Values estimated by a neural network for known or invented materials (not calculations).

Within ML-DFT (r2SCAN), ScHf on an amorphous HfO2 substrate, with 7 interfacial O atoms per nm² (remark: a learned potential made the glass) is found to have a unrelaxed work of separation of 3.39 J/m².

crystalline Ta3ZrN4 on an amorphous SiO2 substrate was studied in ML-DFT (r2SCAN) (remark: a learned potential made the glass), where its unrelaxed work of separation equals 0.56 J/m².

Ga on an amorphous HfO2 substrate was studied in ML-DFT (r2SCAN) (remark: a learned potential made the glass), where its unrelaxed work of separation equals 0.79 J/m².

Within ML-DFT (r2SCAN), crystalline W3Mg on an amorphous Al2O3 substrate (remark: a learned potential made the glass) is found to have a unrelaxed work of separation of 2.76 J/m².

Be3Al on an amorphous SiO2 substrate was studied in ML-DFT (r2SCAN) (remark: a learned potential made the glass), where its unrelaxed work of separation equals 1.45 J/m².

Within ML-DFT (r2SCAN), FeRu on an amorphous HfO2 substrate (remark: a learned potential made the glass) is found to have a unrelaxed work of separation of 2.05 J/m².

crystalline Pt3Hf on an amorphous HfO2 substrate was studied in ML-DFT (r2SCAN) (remark: a learned potential made the glass), where its unrelaxed work of separation equals 3.10 J/m².

crystalline Zr3Mo on an amorphous Al2O3 substrate was studied in ML-DFT (r2SCAN) (remark: a learned potential made the glass), where its unrelaxed work of separation equals 3.84 J/m².